README: all listed values are machine-learned estimates of what the stated method would give and should not be cited as calculations or measurements. Some random noise has been added.

Based on surrogate r²SCAN, the interfacial segregation energy for one sulfur atom in an interstitial position at the interface of Si(100) with an overlayer of Hf₅Ga₃ (remark: an idealized interface) is estimated at -2.87 eV.
For reference, the surrogate r²SCAN solute segregation energy (energy with the dopant at its preferred interface site less that with it in the semiconductor) for the Au_i defect at the junction of HfC and SiGe(100) (remark: an idealized interface) is -3.0 eV.
The surrogate r²SCAN result for the segregation energy (final minus initial energy as the dopant leaves the semiconductor interior for the best interface site) of a substitutional tellurium atom at the boundary between Si(111) and a film of TaRu (remark: an idealized interface) is -2.1 eV.
In this work, the dopant segregation energy (best interface site relative to the semiconductor interior, negative if the interface is preferred) for the palladium interstitial placed at the NiSi (MnP type)-on-Ge(110) interface (remark: an idealized interface) at the surrogate r²SCAN level is about -2.2 eV.
The surrogate r²SCAN interfacial segregation energy for one magnesium atom in place of a host Si atom at the SiGe(110) face beneath a layer of Pt₃Si (remark: an idealized interface) is -2.3 eV.
The surrogate r²SCAN data give the segregation energy per dopant atom for zinc on the Si sublattice located at the SiGe(100)/Cr₃Ge (A15) boundary (remark: an idealized interface) as -1.55 eV.
[surrogate r²SCAN] The solute segregation energy (energy with the dopant at its preferred interface site less that with it in the semiconductor) for the Cr_i defect located at the Si(111)/PdGe boundary (remark: an idealized interface) is -1.9 eV.
For a system consisting of one aluminum atom in place of a host Si atom at the TiIr/Si(110) interface (remark: an idealized interface), the surrogate r²SCAN segregation energy (dopant energy at the best interface site minus that inside the semiconductor) is -1.4 eV.
For a system consisting of substitutional carbon at the boundary between SiGe(110) and a film of Pd (remark: an idealized interface), the surrogate r²SCAN dopant segregation energy (positive if the dopant prefers the semiconductor interior to every interface site) is about -0.7 eV.
The surrogate r²SCAN value of the segregation energy (energy change on moving the dopant from inside the semiconductor to its most stable interface site) for substitutional tin on the Si site placed at the ErSi (CrB type)-on-Si(110) interface (remark: an idealized interface) is -0.1 eV.
